HfTa3C2As2 (space group P3m1) by ML-r2SCAN meta-GGA → E-modulus 350 GPa
SnGe₆SbIrPt₃ (space group R3̄) by ML-r2SCAN meta-GGA → optical dielectric constant (imaginary part, 633 nm) 23.3